At the ML-r2SCAN+rVV10 level, amorphous GaNH (atomic ratio Ga:N:H = 23:24:53, 1.587 g/cm3) (remark: a learned potential made the glass) shows a Young's modulus E of 45.1 GPa.

At the ML-r2SCAN+rVV10 level, amorphous La–Si–O (25.1 at.% La, 12.4 at.% Si and 62.5 at.% O) (remark: a learned potential made the glass) shows a Young's modulus E of 78 GPa.

At the ML-r2SCAN+rVV10 level, amorphous GeTeSe₃ (remark: a learned potential made the glass) shows a Young's modulus E of 14.7 GPa.

At the ML-r2SCAN+rVV10 level, amorphous Sn–Ta–Zr–O (22.4 at.% Sn, 7.7 at.% Ta, 1.9 at.% Zr and 67.9 at.% O) (remark: a learned potential made the glass) shows a Young's modulus E of 120 GPa.

According to ML-r2SCAN+rVV10, amorphous Zr–B–O–N (32.2 at.% Zr, 3.6 at.% B, 53.3 at.% O and 10.9 at.% N) (remark: a learned potential made the glass) has a Young's modulus E of 139 GPa.

At the ML-r2SCAN+rVV10 level, amorphous Ta59Mg26Mo11B4 oxide (remark: a learned potential made the glass) shows a Young's modulus E of 91 GPa.

According to ML-r2SCAN+rVV10, amorphous Si55Al27P12Li6 oxide (remark: a learned potential made the glass) has a Young's modulus E of 70 GPa.

At the ML-r2SCAN+rVV10 level, amorphous Sr–P–Na–Ge–O (20.9 at.% Sr, 8.5 at.% P, 7.7 at.% Na, 5.6 at.% Ge and 57.3 at.% O) (remark: a learned potential made the glass) shows a Young's modulus E of 52.4 GPa.